Surrogate-model predictions

| crystal | method | remark | work of separation [J/m²] |
|---|---|---|---|
| Ho (0001) (P6₃/mmc)/PtSi (100) (Pnma) interface | ML-r²SCAN+rVV10 | - | 4.1 |
| MoP₂ (010) (Cmc2₁)/Ru₂B₃ (101̄2) (P6₃/mmc) interface | ML-r²SCAN+rVV10 | - | 2.5 |
| Ga₂O₃ (101̄1) (R3̄c)/MgTe (101̄0) (P6₃mc) interface | ML-r²SCAN+rVV10 | - | 1.3 |
| Ag (001)–AlF₃ (011̄2) interface | ML-r²SCAN+rVV10 | this method failed a lab check: a work of adhesion's change between two substrates | 0.3 |